Please note that all values here are machine-learned estimates of the indicated method's results, not actual calculations or measurements. Some random noise has been added.

Checked the ML-estimated DFT-HSE06 binding energy for neutral defects (positive means attraction) for Sn_Si–F_i in zinc-blende silicon carbide and got about 1.0 eV.
Note on Ga-site Ge neighboring interstitial Nb in zinc-blende gallium monoarsenide (No. 216): binding energy Eb (positive if bound) for neutral pair from neutral constituents with ML-estimated DFT-HSE06 is 0.28 eV.
When the S–Nb complex (S(O)–Nb(Zr)) in baddeleyite (zirconium(IV) oxide) is treated with ML-estimated DFT-HSE06, the binding energy (positive if they attract) (between neutral defects) is about 0.02 eV.
With the ML-estimated DFT-HSE06 functional, the pair stabilization energy (energy saved by combining two neutral defects into a neutral complex) for an added Sc atom on top of the layer and substitutional Bi on the Mo site on neighbouring sites in MoTe₂ monolayer works out to 2.0 eV.
At the ML-estimated DFT-HSE06 level, the binding energy (positive if they attract) (between neutral defects) for the phosphorus–nickel complex (PO–NiCu) in cuprite (Cu₂O) is 1.3 eV.
According to ML-estimated DFT-HSE06, the association energy (neutral defects, energy cost of separating the pair) for C in an interstitial position neighboring a Ru substitutional on Be in bromellite (beryllium monoxide) equals 6.4 eV.
At the ML-estimated DFT-HSE06 level, the pairing energy for neutral pair from neutral constituents (positive = bound) for a Zn–P defect pair (Zn_{i}–P_{Cu}) in copper(I) oxide (Cu2O) (Pn-3m) is 2.4 eV.
For the complex binding energy (neutral pair from neutral constituents, isolated defects minus complex) of the C–H complex (C_P–H_i) in GaP (gallium phosphide), ML-estimated DFT-HSE06 yields 2.5 eV.
According to ML-estimated DFT-HSE06, the association energy (positive if bound) for neutral pair from neutral constituents for the Zr–Bi complex (Zr_Si–Bi_O) in alpha-quartz silicon(IV) oxide equals -0.2 eV.
With exchange and correlation described by ML-estimated DFT-HSE06, the neutral-pair binding energy (positive when the pair is more stable than its separate neutral parts) for the first-neighbour pair formed by Si occupying one Se site and a single N atom replacing Se in MoSe₂ monolayer is 0.3 eV.
For a vacancy of In next to Si on In's site in bixbyite In2O3 (Ia-3), we find the ML-estimated DFT-HSE06 binding energy (positive if they attract) (between neutral defects) to be 2.06 eV.
